# Properties predicted by machine learning for real and hypothetical materials (not calculations)

- RuIrO3 (P-1): ML-r2SCAN bulk modulus 254 GPa
- Ag4CdSi2Te7 (P-4m2): ML-r2SCAN CBM effective mass 0.138 m_e